Estimates, from a fitted model

# ML-estimated band gap [electron volts]; ML-estimated highest optical phonon frequency [meV]; ML-estimated heat of formation [eV/atom]; ML-estimated bulk modulus [GPa]; ML-estimated static dielectric constant ε(0)
TmCd₂.₄Ni₁.₆Cr₃O₁₀, 2.3 85.0 -2.15 182 15.7
InCuTeS, 1.2 37.2 -0.45 55 12.5
yttrium gallium tungsten sulfide Y₃Ga₃W₄S₂₀, 1.9 58.4 -1.06 41.3 11.6
beryllium zinc phosphide BeZn₂P₂, 1.6 60.7 -0.39 82 15.6
CdI₄In₆O₈, 2.6 81.6 -1.49 54 11.4
Al₂Br₉K₃, 5.3 50.2 -1.72 10.4 5.7
Cl₂O₁₂S₄Zn₃, 6.3 141 -1.55 35.2 7.4
SrZn2P1.96As0.04, 1.6 38.4 -0.82 67 15.9
barium lanthanum tin oxide Ba₀.₉₄La₀.₀₆SnO₃, 3.6 86.0 -2.62 165 20.1
Ga1.85Cu0.14Se2.86, 1.9 35.3 -0.76 44.7 10.7
BaNa1.94Li0.06SnS4, 3.2 47.3 -1.39 29.6 10.5
neodymium tantalum bismuth oxide NdTa₂BiO₈, 3.4 107 -2.90 142 49.1
cesium rhenium sulfide Cs₂Re₃S₆, 0.77 54.9 -0.84 29.1 10.9
Li3BaMnN3, 1.0 102 -0.70 68 15.1
Cs3Tb0.94Sm0.06Cl6, 6.4 32.4 -2.47 16.0 6.7
Cs2PdBr4, 1.9 29.7 -1.44 10.6 4.69
Ba3BiTe3.88O0.12Cl, 1.1 29.8 -1.60 29.2 21.2
K2PdS2, 1.7 42.6 -1.07 39.5 8.9
Cr2Cd3In6NiSe16, 1.2 33.1 -0.62 44.8 14.2
monoclinic NSTa (P2₁/c, #14), 1.6 87.2 -1.16 178 21.7
orthorhombic dysprosium gallium selenide Dy₃GaSe₆ (Cmc2₁, #36), 2.0 30.3 -1.76 63 13.8
Ba2SmInTe4.75S0.25 (Cmc21), 1.4 27.1 -1.50 32.9 15.9
BF₄I₆N₃Si, 2.5 178 -0.92 13.4 5.8
NaF₀.₇Cl₀.₃, 9.0 33.0 -2.69 38.2 5.7
cadmium zirconium hafnium selenide CdZr₀.₄Hf₀.₆Se₃, 1.2 29.9 -1.16 47.8 29.6
tin palladium selenide Sn₃Pd₂Se₇, 0.9 28.4 -0.43 39.8 20.0
AgGaSe1.85S0.15, 1.8 39.0 -0.52 53 9.9
Cd₃Ge₂Na₂S₈, 2.9 51.6 -0.82 32.7 9.2
barium strontium iron oxide Ba₂Sr₂Fe₁₂O₂₂, 2.1 99.2 -2.07 116 15.7
Cu₃SiTe₃, 1.0 43.3 -0.19 47.6 13.9
CdH2 (Pnma), 3.5 189 0.17 26.0 13.4
monoclinic Ba₂LiO₁₅P₅ (Pc, #7), 7.9 155 -2.78 49.9 7.4